Estimates from a network trained on simulations (not calculations):

| Compound | Symmetry | Case | Functional | Remark | Result |
|---|---|---|---|---|---|
| orthorhombic Ga6Lu2SiO14 | Pca2_1, #29 | Hf incorporated on the Lu sublattice, in the growth limit that most favours this defect | ML-r²SCAN with HSE06 band edges | further charges may be stable | formation energy with Fermi level in mid gap -0.64 eV |
| tetragonal SnIn2MgAs4 | I-42m, #121 | Li incorporated on the Mg sublattice | an ML model of the study of a defect (r²SCAN+rVV10, against HSE06's band edges) | further charges may be stable | defect's formation energy in mid-gap, under the growth that favours it 0.64 eV |
| tetragonal ordered CdSn0.5Si0.5P2 | I-4, #82 | Mo incorporated on the Sn sublattice, in the growth limit that most favours this defect | ML-r²SCAN with HSE06 band edges | further charges may be stable | formation energy with Fermi level in mid gap 2.15 eV |
| monoclinic gallium orthoniobate | P2/c, #13 | H in an interstitial position | an ML model of the study of a defect (r²SCAN, against HSE06's band edges, with one trapped carrier's self-interaction removed) | further charges may be stable | defect's formation energy in mid-gap, under the growth that favours it -0.16 eV |
| orthorhombic perovskite praseodymium indate | - | N incorporated on the O sublattice, in the growth limit that most favours this defect | ML-r²SCAN with HSE06 band edges | further charges may be stable | formation energy with Fermi level in mid gap 2.80 eV |
| GeSb2Te4 | R3m | O on Te's site, in the growth that favours it most | ML-r²SCAN+rVV10 with HSE06 band edges | further charges may be stable | formation energy with Fermi level in mid gap 1.35 eV |
| Ca3Mg3Te2O12 | Ia-3d | Te on Mg's site, in the growth that favours it most | ML-r²SCAN with HSE06 band edges | further charges may be stable | formation energy with Fermi level in mid gap 1.90 eV |
| HfOS | P213 | Fe on Hf's site, in the growth that favours it most | ML-r²SCAN with HSE06 band edges | further charges may be stable | formation energy with Fermi level in mid gap 2.12 eV |
| AgCd2InSe4 | I-42m | V on In's site, in the growth that favours it most | ML-r²SCAN+rVV10 with HSE06 band edges | further charges may be stable | formation energy with Fermi level in mid gap 0.82 eV |
| monoclinic EuSrI4 | P2/m, #10 | Li incorporated on the Sr sublattice | an ML model of the study of a defect (r²SCAN+rVV10, against HSE06's band edges, with one trapped carrier's self-interaction removed) | further charges may be stable | defect's formation energy in mid-gap, under the growth that favours it 0.06 eV |
| orthorhombic ordered Mg0.75Zn0.25O | Pmmm, #47 | N incorporated on the O sublattice, in the growth limit that most favours this defect | ML-r²SCAN with HSE06 band edges | further charges may be stable | formation energy with Fermi level in mid gap 2.51 eV |
| triclinic Bi3GdSr2Te2Se3O3 | P-1, #2 | missing Se atom, in the growth limit that most favours this defect | ML-r²SCAN with HSE06 band edges | further charges may be stable | formation energy with Fermi level in mid gap 0.97 eV |
| tetragonal copper indium selenide | I-42d, #122 | H in an interstitial position | an ML model of the study of a defect (r²SCAN, against HSE06's band edges) | further charges may be stable | defect's formation energy in mid-gap, under the growth that favours it 1.47 eV |
| cubic ordered In0.25Al0.75Sb | P-43m, #215 | Ni incorporated on the Sb sublattice, in the growth limit that most favours this defect | ML-r²SCAN with HSE06 band edges | further charges may be stable | formation energy with Fermi level in mid gap 2.46 eV |
| tetragonal distrontium titanate | I4/mmm, #139 | Rh incorporated on the Ti sublattice | an ML model of the study of a defect (r²SCAN, against HSE06's band edges) | further charges may be stable | defect's formation energy in mid-gap, under the growth that favours it -0.26 eV |
| rhombohedral AlCdCuTe3 | R32, #155 | P incorporated on the Te sublattice | an ML model of the study of a defect (r²SCAN+rVV10, against HSE06's band edges, with one trapped carrier's self-interaction removed) | further charges may be stable | defect's formation energy in mid-gap, under the growth that favours it 0.58 eV |
| monoclinic SnCdAg2Se3S | Cm, #8 | H in an interstitial position | an ML model of the study of a defect (r²SCAN+rVV10, against HSE06's band edges) | further charges may be stable | defect's formation energy in mid-gap, under the growth that favours it 1.11 eV |
| trigonal MgCaLiNaP2 | P3m1, #156 | Se incorporated on the P sublattice | an ML model of the study of a defect (r²SCAN+rVV10, against HSE06's band edges) | further charges may be stable | defect's formation energy in mid-gap, under the growth that favours it 0.25 eV |
| tetragonal BiAl2As | I-42d, #122 | F in an interstitial position | an ML model of the study of a defect (r²SCAN+rVV10, against HSE06's band edges) | further charges may be stable | defect's formation energy in mid-gap, under the growth that favours it 1.55 eV |
| trigonal CaBa2O3 | P-3m1, #164 | Zn in an interstitial position | an ML model of the study of a defect (r²SCAN, against HSE06's band edges) | further charges may be stable | defect's formation energy in mid-gap, under the growth that favours it 0.01 eV |
| monoclinic ordered AgGaSe1.5S0.5 | C2, #5 | Si incorporated on the Ga sublattice, in the growth limit that most favours this defect | ML-r²SCAN with HSE06 band edges | further charges may be stable | formation energy with Fermi level in mid gap 0.49 eV |
| monoclinic ordered Cs0.25NaLi0.75HfS3 | P2_1/m, #11 | Ti incorporated on the Na sublattice, in the growth limit that most favours this defect | ML-r²SCAN with HSE06 band edges | further charges may be stable | formation energy with Fermi level in mid gap -0.43 eV |
| BaO | P63/mmc | interstitial S | an ML model of the study of a defect (r²SCAN, against HSE06's band edges) | further charges may be stable | defect's formation energy in mid-gap, under the growth that favours it 3.34 eV |
| tetragonal ordered Cs0.25K1.75USe4 | I4/mmm, #139 | Cl incorporated on the Se sublattice, in the growth limit that most favours this defect | ML-r²SCAN with HSE06 band edges | further charges may be stable | formation energy with Fermi level in mid gap 0.17 eV |
| cubic Cr4AlNiS8 | F-43m, #216 | missing Ni atom, in the growth limit that most favours this defect | ML-r²SCAN with HSE06 band edges | further charges may be stable | formation energy with Fermi level in mid gap 0.57 eV |
| tetragonal ordered In0.5Al0.5P | I-42d, #122 | Te incorporated on the P sublattice, in the growth limit that most favours this defect | ML-r²SCAN with HSE06 band edges | further charges may be stable | formation energy with Fermi level in mid gap 0.58 eV |
| rhombohedral CuAg3F6 | R-3, #148 | missing F atom, in the growth limit that most favours this defect | ML-r²SCAN with HSE06 band edges | further charges may be stable | formation energy with Fermi level in mid gap 0.56 eV |
| tetragonal yttrium oxytelluride | I4/mmm, #139 | missing Te atom, in the growth limit that most favours this defect | ML-r²SCAN with HSE06 band edges | further charges may be stable | formation energy with Fermi level in mid gap -1.19 eV |
| tetragonal OsK2CsO4 | I-4m2, #119 | K self-interstitial, in the growth limit that most favours this defect | ML-r²SCAN with HSE06 band edges | further charges may be stable | formation energy with Fermi level in mid gap 1.04 eV |
| tetragonal AlGaSrSe4 | P4/nbm, #125 | missing Ga atom, in the growth limit that most favours this defect | ML-r²SCAN with HSE06 band edges | further charges may be stable | formation energy with Fermi level in mid gap 2.19 eV |
| Al2SbAs | P-4m2 | Fe on Al's site | an ML model of the study of a defect (r²SCAN+rVV10, against HSE06's band edges) | further charges may be stable | defect's formation energy in mid-gap, under the growth that favours it 1.55 eV |